Estimated by a model fitted to DFT

formula & theory & remark & result \\
\hline
indium(101)–berlinite-type gallium phosphate (011̄2) interface & ML-r²SCAN+rVV10 & this method failed a lab check: a work of adhesion's change between two substrates & interface separation energy 0.31 J/m^2 \\
niobium nitride (101̄0) (P6̄m2)/IrGe(011) (Pnma) junction & ML-r²SCAN+rVV10 & - & work of separation per unit area 1.14 J/m^2 \\
aluminum(001)–rock salt-type tantalum carbide (110) interface & ML-r²SCAN+rVV10 & this method has passed no lab check, and failed one on pairs that react & interface separation energy 3.51 J/m^2 \\
platinum(001)–α-MoB-type molybdenum monoboride (112) interface & ML-r²SCAN+rVV10 & this method has passed no lab check, and failed one on pairs that react & interface separation energy 4.59 J/m^2 \\
barium(110)–indium oxide (0001) (corundum type) interface & ML-r²SCAN+rVV10 & this method failed a lab check: a work of adhesion's change between two substrates & interface separation energy 2.46 J/m^2 \\
technetium(0001) (P6₃/mmc)/gallium(II) sulfide (0001) (P6₃/mmc) junction & ML-r²SCAN+rVV10 & this method failed a lab check: work of separation & work of separation per unit area 1.13 J/m^2 \\
Ta₅B₆(111) (Cmmm)/carbon(0001) (P6₃/mmc) junction & ML-r²SCAN+rVV10 & - & work of separation per unit area 0.61 J/m^2 \\
Fm-3m SrF2(111) on C2/c CaGa4O7(110) & ML-r²SCAN+rVV10 & - & work of separation per unit area 0.99 J/m^2 \\